At the ML-HSE06 level, hydrogen at an interstitial site in Bi2CuKS4 (space group No. 36) (remark: further charges may be stable) shows a (0/+) charge transition level above the VBM of 1.42 eV. At the ML-HSE06 level, a gallium antisite on the magnesium site in Ga2MgO4 (space group No. 14) (remark: further charges may be stable) shows a (0/+) charge transition level above the VBM of 4.59 eV. According to ML-r2SCAN with HSE06 band edges, a native fluorine interstitial in F2H4NRb (space group No. 62) (remark: further charges may be stable) has a (0/+) charge transition level above the VBM of 2.30 eV. At the ML-r2SCAN+rVV10 with HSE06 band edges level, a selenium vacancy defect in OPScSe3 (space group No. 2) (remark: further charges may be stable) shows a (0/+) charge transition level above the VBM of 0.52 eV. According to ML-r2SCAN with HSE06 band edges, substitutional lithium on the strontium site in O3Sr2Zn (space group No. 62) (remark: further charges may be stable) has a (0/+) charge transition level above the VBM of 0.48 eV. At the ML-DD-RSH-CAM level, substitutional vanadium on the nickel site in Ni2O5Sn (space group No. 12) (remark: further charges may be stable) shows a (0/+) charge transition level above the VBM of 2.03 eV. According to ML-r2SCAN+rVV10 with HSE06 band edges, substitutional rhenium on the molybdenum site in ordered W0.5Mo0.5S2 (space group No. 164) (remark: further charges may be stable) has a (0/+) charge transition level above the VBM of 0.96 eV. At the ML-r2SCAN with HSE06 band edges level, substitutional zinc on the copper site in Cu2MgSnTe4 (space group No. 82) (remark: further charges may be stable) shows a (0/+) charge transition level above the VBM of 0.83 eV. According to ML-DD-RSH-CAM, a native cesium interstitial in As2BCs3 (space group No. 15) (remark: further charges may be stable) has a (0/+) charge transition level above the VBM of 2.68 eV. According to ML-DD-RSH-CAM, hydrogen at an interstitial site in ordered CdTe0.25Se0.75 (space group No. 160) (remark: further charges may be stable) has a (0/+) charge transition level above the VBM of 1.27 eV. At the ML-DD-RSH-CAM level, Li on Ca's site in CaGeSiO5 (space group C2/c) (remark: further charges may be stable) shows a (0/+) charge transition level above the VBM of 1.03 eV. At the ML-HSE06 level, substitutional iodine on the sulfur site in ordered MgSe0.8S0.2 (space group No. 166) (remark: further charges may be stable) shows a (0/+) charge transition level above the VBM of 2.75 eV. At the ML-DD-RSH-CAM level, Mg on Sc's site in Gd4ScAl3ZnO13 (space group P21/m) (remark: further charges may be stable) shows a (0/+) charge transition level above the VBM of 0.91 eV. According to ML-r2SCAN with HSE06 band edges, substitutional cobalt on the titanium site in O8Sr6Ti (space group No. 225) (remark: further charges may be stable) has a (0/+) charge transition level above the VBM of 1.25 eV. At the ML-HSE06 level, an oxygen vacancy defect in FNb3O12Sr5 (space group No. 176) (remark: further charges may be stable) shows a (0/+) charge transition level above the VBM of 4.07 eV. At the ML-r2SCAN+rVV10 with HSE06 band edges level, N on Sc's site in Sc4BN5 (space group R-3m) (remark: further charges may be stable) shows a (0/+) charge transition level above the VBM of 0.75 eV. According to ML-HSE06, substitutional iridium on the silicon site in Bi2O9Si3 (space group No. 176) (remark: further charges may be stable) has a (0/+) charge transition level above the VBM of 1.67 eV. According to ML-HSE06, Sn vacancy in MgSnN2 (space group I-42d) (remark: further charges may be stable) has a (0/+) charge transition level above the VBM of 1.89 eV. According to ML-DD-RSH-CAM, Zr on Y's site in YAgTe2 (space group P-421m) (remark: further charges may be stable) has a (0/+) charge transition level above the VBM of 0.73 eV. According to ML-DD-RSH-CAM, substitutional fluorine on the oxygen site in BaO5Ti2 (space group No. 62) (remark: further charges may be stable) has a (0/+) charge transition level above the VBM of 4.61 eV. At the ML-HSE06 level, substitutional promethium on the germanium site in CdGeLi2S4 (space group No. 121) (remark: further charges may be stable; 4f levels left out) shows a (0/+) charge transition level above the VBM of 0.84 eV. At the ML-HSE06 level, a silicon antisite on the nitrogen site in Ba4N4Si (space group No. 14) (remark: further charges may be stable) shows a (0/+) charge transition level above the VBM of 0.85 eV. At the ML-HSE06 level, substitutional fluorine on the oxygen site in LaNbO4 (space group No. 14) (remark: further charges may be stable) shows a (0/+) charge transition level above the VBM of 4.25 eV. According to ML-HSE06, a native lanthanum interstitial in As2LaNa3 (space group No. 164) (remark: further charges may be stable) has a (0/+) charge transition level above the VBM of 1.21 eV.